# Neural-network predictions for possibly hypothetical materials (not calculations)

formula, symmetry, method, estimated Eg [eV]
TaTi2Nb12Mo9, "P-4m2, #115", ML-DFT-r2SCAN, 0.0